Surrogate-model predictions

| compound | system | theory | migration barrier [eV] |
|---|---|---|---|
| Cu2O | Ca_i with charge +2, cuprite | ML-estimated r2SCAN | 0.35 |